Predictions of a model fitted to DFT.

Q: What does ML-r2SCAN shifted to the HSE06 gap give for tetragonal scandium arsenate [No. 88]?
A: The refractive index along the c axis at 589 nm is 1.97.

Q: What does ML-r2SCAN+rVV10 shifted to the HSE06 gap give for ReSe3F [Pm]?
A: The refractive index along the c axis at 589 nm is 3.22.